| Formula | Space group | Theory | Remark | VBM depth below vacuum [eV] |
|---|---|---|---|---|
| HoSF (001) | Pmmn | ML-r²SCAN+rVV10 | 4f levels left out | 6.80 |